Surrogate-model predictions

compound & method & remark & work of separation [J/m²] \\
\hline
film of P6/mmm VB₂(101̄1) on P4̄m2 AlInP₂(100) [zincblende (110)] & estimated r²SCAN+rVV10 & this method failed a lab check: work of separation & 1.58 \\
film of R3̄m KNdTe₂(101̄1) on Immm Rb₂PtS₂(011) & estimated r²SCAN+rVV10 & - & 0.33 \\
film of P6₃/mmc ZrNi₃(0001) on P6₃/mmc Mg(101̄0) & estimated r²SCAN+rVV10 & - & 2.67 \\
film of I4/mmm In(001) on R3̄m KTbS₂(101̄4) & estimated r²SCAN+rVV10 & this method failed a lab check: work of separation & 0.52 \\